These calculated values have been blurred a little, so none is exact

monoclinic HfO2 (P21/c), Mg on Hf's site next to Ta on Hf's site by approximate HSE06 => (2-/3-) level relative to the valence band maximum 5.72 eV
α-Al2O3 (R-3c), C on O's site next to Ti on Al's site by approximate HSE06 => (-/2-) level relative to the valence band maximum 6.46 eV